compound; functional; remark; interface separation energy [J/m2]
Sr(001) on PbWO4(101) (scheelite structure); ML-r²SCAN+rVV10; this method failed a lab check; 1.35
Ir(001) on B-ended NbB2(0001) (aluminium diboride structure); ML-r²SCAN+rVV10; this method failed a lab check; 5.23